| compound | symmetry | theory | predicted band gap Eg [eV] |
|---|---|---|---|
| Rb₄Si₅O₁₂ | P4₂/n | ML-r²SCAN | 5.00 |